Machine-learning estimates, not calculations

Calculations on a Cr interstitial neighboring an As monovacancy in zinc-blende AsGa [No. 216] with ML-estimated HSE06 (remark: shallow levels aren't counted) yield a transition level below conduction band (+1/0) of 0.72 eV.
With ML-HSE06, we obtain for a vanadium interstitial neighboring a Lu dopant on a Hf site in monoclinic HfO₂ (remark: shallow levels aren't counted) a transition level below conduction band (0/-1) of 1.44 eV.
Calculations on a native P interstitial neighboring a K dopant on an In site in zinc-blende InP with ML-estimated HSE06 (remark: shallow levels aren't counted) yield a transition level below conduction band (+1/-1) of 0.43 eV.
With estimated HSE06, we obtain for a N dopant on an O site neighboring an Ag dopant on a Ge site in argutite (GeO₂) (remark: shallow levels aren't counted) a transition level below conduction band (-1/-2) of 1.89 eV.